cubic Pd<sub>3</sub>RhBa [Pm-3m]
functional: ML-DFT (r2SCAN)
plasma frequency: 3.6 eV

L21 InAu<sub>2</sub>Sm
functional: ML-DFT (r2SCAN)
plasma frequency: 6.1 eV

hexagonal Co$_{6}$Si$_{6}$Tm [P6/mmm, no. 191]
functional: ML-DFT (r2SCAN)
plasma frequency: 3.2 eV

orthorhombic Y<sub>3</sub>ScSiGeBi<sub>3</sub>Se<sub>3</sub> [Immm]
functional: ML-r²SCAN+rVV10
plasma frequency: 4.0 eV

hexagonal Rh<sub>2</sub>RuIr<sub>9</sub>CrLa [P6/mmm]
functional: ML-DFT (r2SCAN)
plasma frequency: 4.0 eV

orthorhombic BiTiSb [Ima2]
functional: ML-DFT (r2SCAN)
plasma frequency: 1.8 eV

Sc6RhAl3 [P21/m]
functional: ML-r²SCAN, from the Fermi surface
average plasma frequency: 1.7 eV

Pr5Co3Al2 [I213]
functional: ML-DFT (r2SCAN)
plasma frequency: 1.5 eV

trigonal Ga<sub>7</sub>Ag<sub>2</sub> [P-31m]
functional: ML-DFT (r2SCAN)
plasma frequency: 8.5 eV

tetragonal PtIr<sub>3</sub>La<sub>2</sub>As<sub>4</sub> [P-4m2]
functional: ML-DFT (r2SCAN)
plasma frequency: 3.6 eV

triclinic Y<sub>2</sub>GaV<sub>6</sub> [P-1]
functional: ML-DFT (r2SCAN)
plasma frequency: 1.5 eV

Cr4GaIn [Cmmm]
functional: ML-DFT (r2SCAN)
plasma frequency: 1.7 eV

monoclinic SnIn<sub>2</sub>TaHf<sub>4</sub> [P2<sub>1</sub>/m]
functional: ML-DFT (r2SCAN)
plasma frequency: 3.0 eV

monoclinic Y<sub>6</sub>GeSe<sub>3</sub>S<sub>2</sub> [C2/m]
functional: ML-DFT (r2SCAN)
plasma frequency: 4.2 eV

Ce2Ni4PtSn3 [P-4m2]
functional: ML-DFT (r2SCAN)
plasma frequency: 3.1 eV

tetragonal Al<sub>2</sub>MnTi<sub>5</sub> [I4/mmm]
functional: ML-DFT (r2SCAN)
plasma frequency: 2.5 eV